| compound | symmetry | functional | result |
|---|---|---|---|
| Cs2NaTaO4 | P21/m | ML-HSE06 | electronic permittivity 2.75 |
| CaAl3GaTe5S2 | I-4 | ML-HSE06 | electronic permittivity 5.74 |
| Al<sub>2</sub>O<sub>6</sub>Sn | P-31m | ML-HSE06, on the structure from r2SCAN | electronic permittivity in HSE06 3.72 |
| Br<sub>4</sub>H<sub>3</sub>K | R-3c | ML-r²SCAN | electronic permittivity 2.68 |
| BGd<sub>3</sub>O<sub>3</sub>Se<sub>3</sub> | P-1 | ML-r2SCAN and PBEsol | electronic permittivity 7.10 |
| Li2MgO2 | P-3m1 | ML-r²SCAN | electronic permittivity by r2SCAN 2.86 |
| BrCuGa<sub>2</sub>Se<sub>3</sub> | C2/m | ML-r²SCAN | electronic permittivity by r2SCAN 6.69 |
| nabimusaite (Ca<sub>12</sub>FKO<sub>26</sub>S<sub>2</sub>Si<sub>4</sub>) | - | ML-r²SCAN | electronic permittivity 2.79 |
| Cu<sub>2</sub>F<sub>13</sub>PdRb<sub>3</sub>Sr | Cm | ML-HSE06 | electronic permittivity 2.40 |
| Cr<sub>2</sub>Cu<sub>4</sub>Ir<sub>2</sub>O<sub>13</sub>W | Cmmm | ML-PBEsol+U | electronic permittivity 11.6 |
| RbSe2 | P1 | ML-r²SCAN | electronic permittivity by r2SCAN 4.89 |
| Hg<sub>3</sub>Mo<sub>2</sub>Se<sub>12</sub>W<sub>4</sub> | P2 | ML-r²SCAN | electronic permittivity 11.7 |
| CsBiS2 | C2/c | ML-r2SCAN and r2SCAN+rVV10 | electronic permittivity 4.69 |
| barium orthosilicate (Ba<sub>2</sub>SiO<sub>4</sub>) | I4/m | ML-r²SCAN | electronic permittivity 3.33 |
| Na<sub>2</sub>Ni<sub>3</sub>S<sub>4</sub> | Fmmm | ML-HSE06 | electronic permittivity 6.23 |
| Cl<sub>2</sub>F<sub>4</sub>K<sub>2</sub>Pd | I4/mmm | ML-r²SCAN | electronic permittivity 2.95 |
| O<sub>11</sub>Ti<sub>4</sub>Y<sub>2</sub> | C2/c | ML-HSE06 | electronic permittivity 4.47 |
| BiGeO<sub>6</sub>Sb | P-31c | ML-r²SCAN | electronic permittivity 4.57 |
| CuO<sub>7</sub>P<sub>2</sub>Sr | Ibam | ML-HSE06 | electronic permittivity 2.80 |
| K<sub>2</sub>NaNbS<sub>4</sub> | Fddd | ML-HSE06 | electronic permittivity 3.58 |
| Rb<sub>2</sub>SiSnTe<sub>4</sub> | R-3m | ML-r²SCAN | electronic permittivity 9.2 |
| HfO<sub>4</sub>Sn | P-1 | ML-r²SCAN | electronic permittivity by r2SCAN 4.37 |
| As<sub>2</sub>CoCrO<sub>8</sub> | P2<sub>1</sub>/m | ML-r2SCAN+U and HSE06 | electronic permittivity 4.00 |
| tin(II) thiocyanate (Sn(SCN)<sub>2</sub>) | P-1 | ML-HSE06 | electronic permittivity 4.43 |